Approximate values from a learned model for known or invented materials (not simulated directly):

According to ML-PBEsol + SOC, Au2Pd5Sb (I4/mmm, no. 139) has a room-temperature resistivity of 16.0 μΩ cm.
According to ML-DFT (r2SCAN), CrHf3Se6 (R-3, no. 148) has a room-temperature resistivity of 128 μΩ cm.
At the ML-DFT (PBEsol) level, BCo4Gd (P6/mmm, no. 191) shows a room-temperature resistivity of 32.7 μΩ cm.
At the ML-DFT (r2SCAN) level, AlCu4Te5 (I-4, no. 82) shows a room-temperature resistivity of 31.8 μΩ cm.
According to ML-DFT (PBEsol), B3MoTlY (P-3m1, no. 164) has a room-temperature resistivity of 31.4 μΩ cm.
At the ML-DFT (PBEsol) level, B3Cr12Mo2Ni6W (P4/nmm, no. 129) shows a room-temperature resistivity of 87 μΩ cm.
At the ML-DFT (r2SCAN) level, NbPt3Si (P-4m2, no. 115) shows a room-temperature resistivity of 50 μΩ cm.
At the ML-DFT (r2SCAN) level, CuFe7 (Fm-3m, no. 225) shows a room-temperature resistivity of 9.8 μΩ cm.
At the ML-DFT (r2SCAN) level, MnMo3Si4 (Im-3m, no. 229) shows a room-temperature resistivity of 32.2 μΩ cm.
At the ML-DFT (PBEsol) level, FeO2 (P42/mnm, no. 136) shows a room-temperature resistivity of 39.9 μΩ cm.
According to ML-DFT (r2SCAN), Al2CrS4 (Imma, no. 74) has a room-temperature resistivity of 68 μΩ cm.
According to ML-DFT (PBEsol), Cu2La2Y3 (P2/m, no. 10) has a room-temperature resistivity of 145 μΩ cm.
At the ML-PBEsol + SOC level, CRe2 (Pnnm, no. 58) shows a room-temperature resistivity of 17.6 μΩ cm.
At the ML-DFT (r2SCAN) level, Co2GeV (I4/mmm, no. 139) shows a room-temperature resistivity of 48 μΩ cm.
According to ML-DFT (r2SCAN), AsTi (P63/mmc, no. 194) has a room-temperature resistivity of 37.3 μΩ cm.
At the ML-PBEsol + SOC level, Bi8CoGa15P8 (R-3m, no. 166) shows a room-temperature resistivity of 61 μΩ cm.
According to ML-DFT (r2SCAN), Ca2Se6Tb3 (C2/m, no. 12) has a room-temperature resistivity of 33.6 μΩ cm.
At the ML-DFT (r2SCAN) level, Cr12Hf5N8Ti (P6/mmm, no. 191) shows a room-temperature resistivity of 68 μΩ cm.
At the ML-DFT (r2SCAN) level, FeRh3 (Pm-3m, no. 221) shows a room-temperature resistivity of 15.7 μΩ cm.
According to ML-DFT (r2SCAN), AuMg2Sr (Cmcm, no. 63) has a room-temperature resistivity of 18.5 μΩ cm.
At the ML-DFT (r2SCAN) level, ordered Hf1.5Zr0.5N (P63/mmc, no. 194) shows a room-temperature resistivity of 56 μΩ cm.
At the ML-DFT (PBEsol) level, Eu2Ge4SiV3 (I-42m, no. 121) shows a room-temperature resistivity of 79 μΩ cm.
At the ML-DFT (r2SCAN) level, Ag15BaCu5Sr3 (Cm, no. 8) shows a room-temperature resistivity of 13.9 μΩ cm.
At the ML-DFT (PBEsol) level, CaLa9BeTe4O5 (Pm) shows a room-temperature resistivity of 100 μΩ cm.
According to ML-DFT (r2SCAN), NdAlPt (P-62m) has a room-temperature resistivity of 56 μΩ cm.
According to ML-PBEsol + SOC, Sr2IrO3 (Immm) has a room-temperature resistivity of 13.0 μΩ cm.
At the ML-DFT (r2SCAN) level, Au3ScZn3Zr (P63/mmc, no. 194) shows a room-temperature resistivity of 35.5 μΩ cm.
At the ML-DFT (PBEsol) level, GeIr2Sc (Fm-3m, no. 225) shows a room-temperature resistivity of 38.8 μΩ cm.
According to ML-DFT (r2SCAN), Gd5Ge3C (P63/mcm) has a room-temperature resistivity of 183 μΩ cm.
According to ML-DFT (PBEsol), As2SrZr (R-3m, no. 166) has a room-temperature resistivity of 38.4 μΩ cm.
According to ML-DFT (r2SCAN), Ba5Sc5Pb (P-6m2) has a room-temperature resistivity of 151 μΩ cm.
According to ML-DFT (r2SCAN), GeRhSm (Pmmn, no. 59) has a room-temperature resistivity of 67 μΩ cm.